crystal  space group  method  room-temperature resistivity [micro-ohm cm]
RhSi (rhodium silicide)  P6₃/mmc  ML-PBEsol+SOC  16.5
Sr₆Ge₃N₄  Ccce  ML-r²SCAN  59
YGaSi₂  Cmcm  ML-r²SCAN  23.2
SrCuSi₃  I4mm  ML-r²SCAN  15.7
TaPt₈Rh₃  P3̄m1  ML-PBEsol+SOC  24.4
Zr₃GeB  Cmcm  ML-r²SCAN  45.4
BiAg₃Se₄  I4̄2m  ML-PBEsol+SOC  104
PtGe (platinum monogermanide)  Cmcm  ML-PBEsol+SOC  26.9